Output of a DFT surrogate for materials that may not exist

| formula | space group | functional | Poisson's ratio |
|---|---|---|---|
| Y4Ni6Hf23 | C2/m | ML-r2SCAN | 0.29 |
| Ca2YOsTe6 | P21/c | ML-r2SCAN | 0.30 |
| LiMgFe2Br10 | C2/m | ML-r²SCAN+U+rVV10 | 0.27 |
| MnTlF3 | P-1 | ML-r²SCAN+U+rVV10 | 0.34 |
| Y2CoP | Amm2 | ML-r2SCAN | 0.24 |
| Ca7H12O10SZn | Cc | ML-r²SCAN+rVV10 | 0.30 |
| ZrW2 | I4/mmm | ML-r2SCAN | 0.32 |
| Sr3Bi7Sb4Pd24 | P4/mmm | ML-r2SCAN | 0.38 |
| C9H12Br4O | P21 | ML-r²SCAN+rVV10 | 0.29 |
| Ba4Mn14O23 | Cmmm | ML-r2SCAN | 0.29 |
| Sm3Hf2Zr2Si4 | I4mm | ML-r2SCAN | 0.26 |
| Sc2Zn5V | Pbam | ML-r2SCAN | 0.27 |
| Sr2CrO3F | P4/nmm | ML-r²SCAN+U | 0.27 |
| Sc3Pt3CuGe2 | P-62m | ML-r2SCAN | 0.30 |
| CaAuZn | Pnma | ML-r2SCAN | 0.36 |
| Ag2HgSnSe3Te | Cm | ML-r²SCAN+rVV10 | 0.38 |
| Ca2YPt4Ga3 | P-4m2 | ML-r2SCAN | 0.37 |
| MnNiCa2 | I4/mmm | ML-r2SCAN | 0.26 |
| Zr4C3 | R-3m | ML-r2SCAN | 0.29 |
| Co3CrS4 | P-43m | ML-r2SCAN | 0.23 |
| Mn2ScSn4 | R-3m | ML-r2SCAN | 0.24 |
| La3PdSi3 | Imm2 | ML-r2SCAN | 0.31 |
| Ti2Ag4SnPbS8 | P-1 | ML-r2SCAN | 0.34 |
| NbRh4Pd2Ga | P4/mmm | ML-r2SCAN | 0.33 |